Estimates, from a fitted model

ML-estimated highest optical phonon frequency [cm-1]:
PdKNaC2 (space group P-3m1) 1825
Ag0.97Na0.03P2 479
Al2Sn15Se19 281
Na3BSb2 822
TmNdO3 615
Al2LiO4 754
Pb2EuCs4Cl15 298
Br9Cs2RbRuSc 263
Ta2NiO5 841
RbVOF4 (space group P21/c) 1040
Ca2FeWS6 434
YTlCO3F2 1422
Mo3Na2I4O20 970
Ga3YSb4 223
K2Na3.68Li0.32Cu2O5 694
MgCs6Br8 173